Neural-network predictions (not calculations).

We ran ML-DFT (r2SCAN) on P/Cr site exchange in SrCrP2O7 (P21/c, no. 14) (charge: 0) and found that its E_f (close antisite pair) is 3.59 eV.

When Tc and Na on each other's sites in Na3Mg2TcO6 (C2/m) (charge: 0) is calculated with ML-r2SCAN+U, the E_f (close antisite pair) is 2.69 eV.

When Ca and Zn on each other's sites in Ca2MgZn (Cmcm) (charge: 0) is calculated with ML-DFT (r2SCAN), the E_f (close antisite pair) is 1.47 eV.

We ran ML-DFT (r2SCAN) on Al/Ag site exchange in Sr2Ag4AlSn3 (P-4m2, no. 115) (charge: 0) and found that its E_f (close antisite pair) is 0.01 eV.

When Fe/As site exchange in HfFeAs2 (Pbam, no. 55) (charge: 0) is calculated with ML-DFT (r2SCAN), the E_f (close antisite pair) is 3.08 eV.

When Rh/P site exchange in Sc2Rh6P (Fm-3m, no. 225) (charge: 0) is calculated with ML-DFT (r2SCAN), the E_f (close antisite pair) is 2.48 eV.

We ran ML-DFT (r2SCAN) on Zr/Ti site exchange in zirconium titanate (P1, no. 1) (charge: 0) and found that its E_f (close antisite pair) is -0.01 eV.

When Ag/Cd site exchange in Ag2CdSiSeS3 (Cm, no. 8) (charge: 0) is calculated with ML-DFT (r2SCAN), the E_f (close antisite pair) is 0.11 eV.

When Ge/Ta site exchange in NaGeTaO5 (C2/c, no. 15) (charge: 0) is calculated with ML-DFT (r2SCAN), the E_f (close antisite pair) is 1.38 eV.

We ran ML-DFT (r2SCAN) on Ge/Nb site exchange in Lu3Nb3InGe2 (P1, no. 1) (charge: 0) and found that its E_f (close antisite pair) is 1.65 eV.

When La/Ga site exchange in La2GaGe (Amm2, no. 38) (charge: 0) is calculated with ML-DFT (r2SCAN), the E_f (close antisite pair) is 3.06 eV.

We ran ML-DFT (r2SCAN) on Ni/Pd site exchange in Ni3Pd (Pm-3m, no. 221) (charge: 0) and found that its E_f (close antisite pair) is -0.01 eV.